Estimates for ideal, clean interfaces

| Formula | Functional | Remark | Ideal work of separation [J/m^2] |
|---|---|---|---|
| R-3 ZnSnF6 (11-20)/I41/amd LuPO4 (110) | ML-r2SCAN+rVV10 | - | 1.14 |
| P-31m BaSb2O6 (11-20)/P-1 HfZrO4 (110) [baddeleyite (110)] | ML-r2SCAN+rVV10 | - | 1.37 |
| P63/mmc Tc (0001)/R-3c IrF3 (01-12) | ML-r2SCAN+rVV10 | this method failed a lab check: work of separation | 2.3 |
| Im-3m W (111)/Fm-3m Na2S (111) | ML-r2SCAN+rVV10 | this method failed a lab check: work of separation | 1.59 |